Properties predicted by machine learning for possibly hypothetical materials:

With ML-r2SCAN meta-GGA, we obtain for La5B2N6 (C2/m) a compression modulus of 130 GPa.
Calculations on BaEu2Mn2O7 (Cmcm) with ML-r²SCAN+U yield a compression modulus of 146 GPa.
Calculations on the (101) surface of LaCuAuGe2 (I-4m2) with ML-r2SCAN meta-GGA yield a surface energy per unit area of 1.10 J/m2.
Calculations on non-crystalline SrO-SiO2 (44 mol% SiO2, balance SrO) with an ML model of a learned potential yield a mass per unit volume of 3.72 g/cm³.
With ML-r²SCAN with HSE06 band edges, we obtain for the point defect Zr_La in hexagonal La3CuGeS7 (P63) (under the most favorable growth conditions for the defect) (remark: further charges may be stable) a midgap formation energy of 0.99 eV.
With ML-r2SCAN meta-GGA, we obtain for cubic ordered AlAs0.875P0.125 (F-43m) an average linear thermal expansion coefficient at 300 K of 4.3 ×10⁻⁶ K⁻¹.
Calculations on the Pb(001)–LaScO3(010) interface with ML-r²SCAN+rVV10 with HSE06 band edges yield a Schottky barrier height for electrons of 2.67 eV.
With ML-r²SCAN+rVV10 with HSE06 band edges, we obtain for the Al3Sc(111)–La-terminated La2SiO5(010) interface a Schottky barrier height for electrons of 1.82 eV.